Crystal	Symmetry	System	Method	Remark	Ionisation energy [eV]
Rb2WS4	Pnma	(101) surface, from the bulk band edges	ML-r2SCAN+rVV10	-	5.5
WTi₂O₇(100) surface	C2/m	from the bulk band edges	ML-HSE06	-	8.6
Sb₂S₅(100) surface	Fdd2	from the bulk band edges	ML-HSE06	-	6.4
FeTeO₄·H₂O(111) surface	C2/c	from the bulk band edges	ML-r2SCAN+U	-	5.6
CuDy₃GeS₇(112̄0) surface	P6₃	from the bulk band edges	ML-r2SCAN+rVV10	4f levels left out	4.6
Nd₂KHS₄(130) surface	Cmcm	from the bulk band edges	ML-HSE06	4f levels left out	5.5
TlRbBr₄(001) surface	Pnna	from the bulk band edges	ML-HSE06	-	7.7
Li4TiGa2O8	Cmcm	(130) surface, from the bulk band edges	ML-r²SCAN	-	6.0
CuAsSe2	P3m1	(0001) surface, from the bulk band edges	ML-r2SCAN+rVV10	-	4.7
W₃ZrO₆(112̄0) surface	R3̄	from the bulk band edges	ML-r²SCAN	-	4.8
Zr₂HfN₄(101̄7) surface	R3̄m	from the bulk band edges	ML-HSE06	-	5.0
PuNiGePdO6	Cc	(010) surface, from the bulk band edges	ML-HSE06	-	6.5
Zr₃O₃N₂(100) surface	Cmc2₁	from the bulk band edges	ML-r²SCAN	-	5.5
BrO₂F(101) surface	P2₁2₁2₁	from the bulk band edges	ML-r2SCAN+rVV10	-	8.3
CrSO₄·3H₂O(101̄) surface	Cc	from the bulk band edges	ML-r2SCAN+U	-	4.7
SrSi₂O₅(100) surface	P1̄	from the bulk band edges	ML-HSE06	-	7.7
Fe₂BaO₂(001) surface	I4₁/amd	from the bulk band edges	ML-r²SCAN	-	2.7
Sb₈Se₉S₃(100) surface	P1̄	from the bulk band edges	ML-r2SCAN+rVV10	-	5.5
CoBaOS(011) surface	Cmcm	from the bulk band edges	ML-HSE06	-	4.7
ZrHf₂Se₉(101) surface	P2/m	from the bulk band edges	ML-r2SCAN+rVV10	-	5.4
TiRb₂F₆(0001) surface	P3̄m1	from the bulk band edges	ML-HSE06	-	9.5
NbGdNaLiO₅(001) surface	P4/nmm	from the bulk band edges	ML-HSE06	-	5.5
Al₇InY₈O₂₄(111̄) surface	P1̄	from the bulk band edges	ML-r²SCAN	-	7.0
Ta₃LuO₉(101̄) surface	P2₁/m	from the bulk band edges	ML-HSE06	-	7.6